Within ML-HSE06+SOC, Ga0.625Al0.375P/Ga0.3125Al0.6875As, strained to Al0.6875Ga0.3125P (110) (remark: this method failed a lab check) is found to have a CBM of Al0.6875Ga0.3125As relative to Al0.375Ga0.625P of -0.25 eV. In0.75Ga0.25As0.75Sb0.25/In0.4375Al0.5Ga0.0625As, strained to InP (001) was studied in ML-HSE06+SOC (remark: this method failed a lab check), where its CBM of In0.4375Al0.5Ga0.0625As relative to In0.75Ga0.25As0.75Sb0.25 equals 0.54 eV. Ga0.75In0.25P/Al0.75In0.25As, strained to InP (001) was studied in ML-HSE06+SOC (remark: this method failed a lab check), where its CBM of In0.25Al0.75As relative to In0.25Ga0.75P equals 0.31 eV. Within ML-HSE06+SOC, Ge0.96875Sn0.03125/Hg0.4375Zn0.4375Cd0.125S on GaAs(001) (remark: this method failed a lab check) is found to have a CBM of Hg0.4375Zn0.4375Cd0.125S relative to Ge0.96875Sn0.03125 of -0.57 eV. Within ML-HSE06+SOC, Zn0.1875Cd0.8125Se/In0.1875Al0.8125Sb on Al0.25Ga0.75Sb(001) (remark: this method failed a lab check) is found to have a CBM of In0.1875Al0.8125Sb relative to Zn0.1875Cd0.8125Se of 1.18 eV. Ge0.65625Si0.34375/Ga0.6875In0.3125As, strained to Si0.5Ge0.5 (001) was studied in ML-HSE06+SOC (remark: this method failed a lab check), where its CBM of In0.3125Ga0.6875As relative to Si0.34375Ge0.65625 equals -0.23 eV. InP0.125As0.875/Al0.1875In0.8125As, strained to InP0.5625Sb0.4375 (110) was studied in ML-HSE06+SOC (remark: this method failed a lab check), where its CBM of In0.8125Al0.1875As relative to InAs0.875P0.125 equals 0.14 eV. AlSb0.875As0.125/InP, strained to InAs0.25P0.75 (001) was studied in ML-HSE06+SOC (remark: this method failed a lab check), where its CBM of InP relative to AlAs0.125Sb0.875 equals -0.69 eV.